Surrogate-model predictions

{"formula": "zinc-blende GaP", "sg": "F-43m", "case": "molybdenum replacing a gallium atom next to oxygen replacing a phosphorus atom", "xc": "estimated HSE06", "energy lowering upon pairing, Mo_Ga(0) + O_P(+1) → Mo_Ga–O_P(+1) [eV]": 0.78}
{"formula": "alpha-Ge", "case": "complex of strontium on the germanium site and a lithium interstitial", "xc": "estimated HSE06", "binding energy (attraction positive) for Sr_Ge(-1) + Li_i(+1) → Sr_Ge–Li_i(0) [eV]": 0.64}
{"formula": "diamond cubic Si", "sg": "Fd-3m", "case": "sodium atom at an interstitial site beside tellurium in place of one silicon atom", "xc": "estimated HSE06", "remark": "shallow levels aren't counted", "position of the +3/+2 level above the VBM [eV]": 0.23}
{"formula": "α-Al2O3", "case": "one C atom in place of a host Al atom adjacent to a single P atom replacing Al", "xc": "ML-predicted HSE06", "binding energy of the neutral pair [eV]": 2.81}